Machine-learning estimates, not calculations

{"formula": "sphalerite ZnSe", "case": "complex of interstitial Cu and an extra, interstitial H atom", "xc": "ML-predicted HSE06", "stabilization energy of the pair in Cu_i(+1) + H_i(+1) → Cu_i–H_i(+2) [eV]": -0.2}
{"formula": "HfZrO4", "sg": "Pc", "case": "1NN complex of one Te atom in place of a host O atom with Ca occupying one Hf site, an ordered alloy", "xc": "ML-HSE06", "reaction energy gain for Ca_Hf(-2) + Te_O(+2) → Ca_Hf–Te_O(0) [eV]": 1.37}